Machine-learning estimates, not calculations

Crystal	Theory	Remark	Interface separation energy [J m⁻²]
P63/mmc Ta2GaC(0001) on a Pnma MoO3(100) substrate	estimated r²SCAN+rVV10	this method failed a lab check: work of separation	3.4